Calculated results with some random noise added

ferroelectric orthorhombic HfO2, nearest-neighbour configuration of the La-on-Hf substitution and Ta substituting for Hf
functional: approximate HSE06
remark: the host may rearrange around La_Hf–Ta_Hf(+2)
+2/+1 thermodynamic level (from VBM): 0.5 eV